Read every value below as a machine-learned estimate of what the stated method would give, not as a calculation or measurement. Some random noise has been added.

The ML-predicted r2SCAN+rVV10 work of separation after relaxation for the Ca(111)/TaN-ended Ta2N(-12-11) (ε-Fe2N structure) interface with an amount of B equivalent to 1.12 ML (remark: this method has passed no lab check, and failed one on pairs that react) is 2.72 J/m².
The table lists the ML-predicted r2SCAN relaxed adhesion energy (work per area to split the interface, minimized over which surface keeps the impurity) for an interface holding 13.7 atoms/nm² of Mg between Ag(111) and Ru-ended RuSi(111) (caesium chloride structure) (remark: not checked against measurements) as 1.9 J/m².
Checked the ML-predicted r2SCAN relaxed separation energy per unit area for the interface between TiN(001) and rock salt-type NaCl(001) containing 1.2e15 atoms/cm² of S (remark: not checked against measurements) and got 0.1 J/m2.
Modelling an overlayer of Ni(111) on corundum-type Al2O3(11-20) with Mg at a dose of 7.0e14 cm^-2 at the buried interface (remark: this method failed a lab check: a work of adhesion's change between two substrates) with ML-predicted r2SCAN+rVV10, one finds that the relaxed work of adhesion is about 1.7 J/m2.
The ML-predicted r2SCAN+rVV10 functional places the relaxed work of separation (cost per unit area of detaching the film, with the impurity on the more favourable face) for an interface holding 3.1e14 Ti atoms per square centimetre between Ag(111) and Al-ended 211 MAX-type Ti2AlC(0001) (remark: this method has passed no lab check, and failed one on pairs that react) at 2.42 J/m2.
Estimated relaxed separation work for Rh(111) bonded to Li3PO4(110) (lithiophosphate structure) with 2.6 atoms of O per square nanometre in between (remark: this method failed a lab check: a work of adhesion's change between two substrates) (ML-predicted r2SCAN+rVV10): about 0.6 J/m².
The ML-predicted r2SCAN+rVV10 number for the relaxed adhesion energy (work per area to split the interface, minimized over which surface keeps the impurity) of the Pt(001)/β-silicon nitride-type Si3N4(0001) junction incorporating F impurities at 3.3e14 cm⁻² (remark: this method failed its lab check) is 1.3 J/m².
The predicted relaxed work of separation for a film of AgMg(110) on N-ended ε-Fe2N-type Ta2N(11-21) with 5.9 atoms of H per square nanometre at the interface (remark: this method has passed no lab check, and failed one on pairs that react), using ML-predicted r2SCAN+rVV10, is about 1.4 J/m2.
The value we adopt for the ML-predicted r2SCAN relaxed work of separation (impurity left on the energetically preferred surface) of the interface between Rh(111) and CaCO3(10-14) (calcite structure) containing Al at 0.23 monolayer coverage (remark: not checked against measurements) is 0.6 J/m2.
Estimated work of separation (relaxed separated slabs minus the joined interface, per unit area, with the impurity on its preferred side) for a layer of Pt(111) on a substrate of TiSi-ended Ti5Si3(0001) (Mn5Si3 structure) with Ti at an areal density of 10.5 nm^-2 sandwiched between them (remark: not checked against measurements) (ML-predicted r2SCAN): 3.50 J/m².
Note on the interface between CoAl(110) and TiO2(101) (rutile structure) containing 11.0 atoms/nm² of Si (remark: this method failed a lab check: a work of adhesion's change between two substrates): relaxed work of separation (impurity left on the energetically preferred surface) with ML-predicted r2SCAN+rVV10 is 1.44 J/m2.
Property: separation energy per unit area (after relaxation, impurity kept on the side that minimizes the energy); system: a film of Pb(111) on Ti-ended 211 MAX-type Ti2AlC(0001) with 8.3e14 atoms/cm² of F at the interface (remark: this method has passed no lab check, and failed one on pairs that react); ML-predicted r2SCAN+rVV10 value: about 0.85 J/m2.
